## Sc₅Pd₃ (space group P6₃/mcm)
ML-DFT-r2SCAN results
imaginary part of the interband dielectric function at 2 eV: 14.5

## film of cubic ZrN(100) on tetragonal CaHCl(001)
ML-r2SCAN+rVV10 results
shortest distance across the interface: 2.95 Å